# Learned estimates of DFT results for possibly hypothetical materials

## 1L-WSi<sub>2</sub>N<sub>4</sub>/NiTe<sub>2</sub> interface
ML-r²SCAN+rVV10 with HSE06 band edges results
remark: this method failed a lab check
electron barrier: 1.59 eV

## 1L-BiOCl/TaC(100) interface
ML-r²SCAN+rVV10 with HSE06 band edges results
remark: this method failed a lab check
electron barrier: -0.49 eV

## 1L-HfS<sub>2</sub>/NiTe<sub>2</sub> interface
ML-r²SCAN+rVV10 with HSE06 band edges results
remark: this method failed a lab check
electron barrier: 0.28 eV

## 1L-Sb<sub>2</sub>Te<sub>3</sub>/TiC(100) interface
ML-r²SCAN+rVV10 with HSE06 band edges results
remark: this method failed a lab check
electron barrier: 0.01 eV